Throughout this document, values are a machine-learned model's estimates of what the named functional would produce, not calculations or measurements. Some random noise has been added.

If ML-HSE06 is used for a complex of a single Fe interstitial and Ag occupying one Ge site at nearest-neighbour separation in SiGe (F-43m), the resulting association energy (energy released on pairing, with all species neutral) is about 1.66 eV.
The ML-HSE06 number for the neutral complex binding energy of the Ca_B substitutional defect as a nearest neighbour of an extra Mo atom between lattice sites in cubic BN is 5.3 eV.
For the CuPd(110)-on-delafossite-type PdCoO2(01-12) interface carrying 9.7 atoms of H per square nanometre (remark: this method has passed no lab check, and failed one on pairs that react), we find the ML-r2SCAN+rVV10 work of separation (relaxed, with the impurity staying on whichever surface gives the lower energy) to be about 1.6 J/m².
Evaluating the pair binding energy (neutral charge states, negative if unbound) for a complex of Ru at an interstitial site and interstitial N at nearest-neighbour separation in zinc-blende ZnTe with ML-HSE06 gives 2.9 eV.
